| Formula | Space group | Case | Theory | Defect formation enthalpy ΔH_f [eV] |
|---|---|---|---|---|
| PaCuTlTe4 | P2_1/m, #11 | neutral copper vacancy (V_{Cu}), Cu-rich chemical potentials | ML-r²SCAN+rVV10 | 0.43 |
| Ta3Te4 | P6_3/m, #176 | neutral tantalum vacancy (V_{Ta}), Ta-rich chemical potentials | ML-DFT-r2SCAN | 0.90 |
| PtHfZr | I4/mmm, #139 | neutral zirconium vacancy (V_{Zr}), Zr-rich chemical potentials | ML-DFT-r2SCAN | 2.98 |
| Nb2Te3 | C2/m, #12 | neutral tellurium vacancy (V_{Te}), Te-rich chemical potentials | ML-r²SCAN+rVV10 | 2.55 |
| MoTaO | P2_1, #4 | neutral oxygen vacancy (V_{O}), O-rich chemical potentials | ML-DFT-r2SCAN | 4.85 |
| Zr4S3 | C2/m | neutral S vacancy, S-rich | ML-DFT-r2SCAN | 4.19 |
| TaMg3O5 | I-4m2, #119 | neutral oxygen vacancy (V_{O}), O-rich chemical potentials | ML-DFT-r2SCAN | 6.05 |
| K4Ba4Y4HfSn3O24 | I-42m | neutral Y vacancy, Y-rich | ML-DFT-r2SCAN | 13.23 |
| TlOBr | P4_2/m, #84 | neutral oxygen vacancy (V_{O}), O-rich chemical potentials | ML-DFT-r2SCAN | 1.73 |
| CaGeO3 | R-3, #148 | neutral calcium vacancy (V_{Ca}), Ca-rich chemical potentials | ML-DFT-r2SCAN | 10.07 |
| Ca2BiLuO6 | P21/c | neutral Ca vacancy, Ca-rich | ML-DFT-r2SCAN | 9.86 |
| In2Ba3Si3 | Cmcm, #63 | neutral silicon vacancy (V_{Si}), Si-rich chemical potentials | ML-DFT-r2SCAN | 0.92 |
| Bi3Pd2La3 | Cmcm, #63 | neutral bismuth vacancy (V_{Bi}), Bi-rich chemical potentials | ML-DFT-r2SCAN | 2.52 |
| AgCuZnZrTe2Se2 | P-1, #2 | neutral tellurium vacancy (V_{Te}), Te-rich chemical potentials | ML-DFT-r2SCAN | 2.25 |
| IrRuTi3 | I4mm, #107 | neutral iridium vacancy (V_{Ir}), Ir-rich chemical potentials | ML-DFT-r2SCAN | 3.20 |
| CsCl2F | R3m, #160 | neutral fluorine vacancy (V_{F}), F-rich chemical potentials | ML-DFT-r2SCAN | 2.97 |
| Hf3O2 | R-3c, #167 | neutral oxygen vacancy (V_{O}), O-rich chemical potentials | ML-DFT-r2SCAN | 5.55 |
| RuBa2O4 | I4/mmm, #139 | neutral barium vacancy (V_{Ba}), Ba-rich chemical potentials | ML-DFT-r2SCAN | 5.64 |
| MgAs2O6 | P4_2/mnm, #136 | neutral magnesium vacancy (V_{Mg}), Mg-rich chemical potentials | ML-DFT-r2SCAN | 9.99 |
| Mn2Nb2Zr | R-3m, #166 | neutral manganese vacancy (V_{Mn}), Mn-rich chemical potentials | ML-DFT-r2SCAN | 1.98 |
| GdNO4 | Pnna | neutral N vacancy, N-rich | ML-DFT-r2SCAN | 3.88 |
| Ti3Ba4O10 | Pbca, #61 | neutral oxygen vacancy (V_{O}), O-rich chemical potentials | ML-DFT-r2SCAN | 5.34 |
| CaNbO3 | Pnma | neutral Ca vacancy, Ca-rich | ML-DFT-r2SCAN | 2.42 |
| Zn5Ca2Ge | Cmcm, #63 | neutral calcium vacancy (V_{Ca}), Ca-rich chemical potentials | ML-DFT-r2SCAN | 2.75 |
| Ga2Ag2Se3S | C2, #5 | neutral silver vacancy (V_{Ag}), Ag-rich chemical potentials | ML-r²SCAN+rVV10 | 0.66 |
| AgSr | Fdd2, #43 | neutral silver vacancy (V_{Ag}), Ag-rich chemical potentials | ML-DFT-r2SCAN | 0.63 |
| CuTh2CaAs3Te | C2, #5 | neutral copper vacancy (V_{Cu}), Cu-rich chemical potentials | ML-DFT-r2SCAN | 0.61 |
| BaZnGeS4 | I222 | neutral S vacancy, S-rich | ML-r²SCAN+rVV10 | 1.93 |
| PaAgO3 | R3c, #161 | neutral oxygen vacancy (V_{O}), O-rich chemical potentials | ML-DFT-r2SCAN | 4.46 |
| Li2CdGeS4 | Pna21 | neutral S vacancy, S-rich | ML-DFT-r2SCAN | 2.22 |
| SnZn | Pnma, #62 | neutral zinc vacancy (V_{Zn}), Zn-rich chemical potentials | ML-DFT-r2SCAN | 0.25 |
| NbScNi2O6 | P4/nmm, #129 | neutral oxygen vacancy (V_{O}), O-rich chemical potentials | ML-DFT-r2SCAN | 4.59 |